Estimates, from a fitted model

Columns: ML-estimated work function [eV]; ML-estimated T_m [K]; ML-estimated ΔH_f [eV per atom]; ML-estimated Debye temperature [K]
F: 6.5, 78.0, -0.22, 160
HoB6: 4.6, 2683, -0.44, 610
Te2B: 4.6, 888, 0.07, 180
Ca0.4La0.6B6: 2.7, 2728, -0.47, 860
La0.25Ca0.75Mg: 3.0, 980, -0.14, 290
R-3m TlBi0.66Sb0.34Te2: 4.7, 877, -0.25, 160
SnCd3P2.65: 4.6, 938, -0.20, 230
Mg7Hf5: 3.7, 1281, -0.01, 270